A neutral missing Ga atom (V_Ga) in tetragonal GaSc2Te in I4/mmm (Ga-rich) was studied in ML-DFT (r2SCAN), where its defect formation energy equals 1.63 eV.
Within ML-DFT (r2SCAN), a neutral O vacancy in RbYHf2O6 in C2/m (O-rich) is found to have a defect formation energy of 6.74 eV.
Within ML-DFT (r2SCAN), a neutral missing N atom (V_N) in monoclinic Mg3N5Pd3Sc in Pc (N-rich) is found to have a defect formation energy of 0.34 eV.
A neutral missing Hg atom (V_Hg) in tetragonal Ag2Hg2LiZr15 in P4/mmm (Hg-rich) was studied in ML-r2SCAN+rVV10, where its defect formation energy equals 3.20 eV.